Estimates, from a fitted model

Table. ML-estimated electron affinity EA [eV].
MnZn2Te2S2 4.4
CdCuC4S4N4 3.4
KP2Br11 3.8
MgCu2GeS0.8O3.2 3.6
H6PdNCCl3 3.9
TeSnNO6Cl3 4.6
AgH [Fm-3m] 3.4
CH6NGeI3 3.8
indium trihydride 3.1
K0.9Ag0.1I 1.1
Y2Te3 4.0
CsNa2As 1.4
InP0.95Sb0.05 4.6
MgGeCu2Te4 4.6
B4S18Sr6Zr3 3.5
Zr0.2As1.8S5 3.9